| formula | functional | remark | elastic modulus [GPa] |
|---|---|---|---|
| Co-Si-Fe-Nb metallic glass (21 at.% Si, 17 at.% Fe and 12 at.% Nb, balance Co) | ML-DFT-r2SCAN | a learned potential made the glass; the modulus is about 15% above a fully relaxed glass's | 174 |
| amorphous Si86Pd14 oxynitride with 19% N | ML-r2SCAN+rVV10 | a learned potential made the glass | 90 |
| amorphous W56Sn36In8 oxide | ML-r2SCAN+rVV10 | a learned potential made the glass | 58 |
| a-Se-Ta-As-S (35 at.% Ta, 11 at.% As and 5 at.% S, balance Se) | ML-r2SCAN+rVV10 | a learned potential made the glass | 52.4 |
| amorphous niobium bismuth lanthanum oxide (Nb0.49Bi0.32La0.19O1.99) | ML-r2SCAN+rVV10 | a learned potential made the glass | 64 |
| a-Zr-Si-Ti-O (cation ratio Zr:Si:Ti = 49:42:9) | ML-r2SCAN+rVV10 | a learned potential made the glass | 95 |
| amorphous C49H39Si7B5 at 2.623 g/cm³ | ML-r2SCAN+rVV10 | a learned potential made the glass | 336 |
| Hf-Nb-B-W metallic glass (19 at.% Nb, 19 at.% B and 11 at.% W, balance Hf) | ML-DFT-r2SCAN | a learned potential made the glass; the modulus is about 15% above a fully relaxed glass's | 126 |
| amorphous Hf93La7 oxynitride with 50% N | ML-r2SCAN+rVV10 | a learned potential made the glass | 156 |
| a-Al-Y-La-O (cation ratio Al:Y:La = 50:43:7) | ML-r2SCAN+rVV10 | a learned potential made the glass | 117 |
| a-Fe-B-Si-Co (26 at.% B, 20 at.% Si and 19 at.% Co, balance Fe) | ML-DFT-r2SCAN | a learned potential made the glass; the modulus is about 15% above a fully relaxed glass's | 202 |
| amorphous W42Ta36Hf22 oxynitride with 50% N | ML-r2SCAN+rVV10 | a learned potential made the glass | 132 |
| a-Ti-Sn-O (cation ratio Ti:Sn = 55:45) | ML-r2SCAN+rVV10 | a learned potential made the glass | 124 |
| amorphous Hf46B38Si16 oxide | ML-r2SCAN+rVV10 | a learned potential made the glass | 90 |
| amorphous Si79Ca12Cu9 oxide | ML-r2SCAN+rVV10 | a learned potential made the glass | 64 |
| amorphous Ti54Nb17Bi16Si13 oxide | ML-r2SCAN+rVV10 | a learned potential made the glass | 90 |